Surrogate-model predictions for real and hypothetical materials:

1. monoclinic Y$_{2}$Tm$_{9}$Mn$_{3}$Al$_{12}$Cu$_{2}$ (C2/m): ML-r2SCAN meta-GGA ΔH$_{f}$ -0.45 eV atom⁻¹
2. cubic VFeCoZn(110) surface (F$\bar{4}$3m): ML-RPBE adsorption energy of atomic hydrogen at the GGA-RPBE level -0.67 eV
3. amorphous hafnium lutetium silicon oxynitride (Hf$_{0.68}$Lu$_{0.17}$Si$_{0.15}$O$_{0.766}$N$_{0.766}$): ML-r²SCAN with HSE06's shift (remark: a learned potential made the glass; this method failed a lab check) estimated Tauc gap 3.44 eV
4. H-terminated diamond(001)/CoGa interface: ML-r2SCAN meta-GGA γ$_{int}$ 1.29 J m⁻²